# Machine-learning estimates for known or invented materials

Calculations on the Ga₀.₇₅In₀.₂₅As/zinc selenide interface, pseudomorphic on GaAs(001) with ML-HSE06 with spin–orbit coupling (remark: this method failed a lab check) yield an electron barrier from the first layer into the second of 0.4 eV.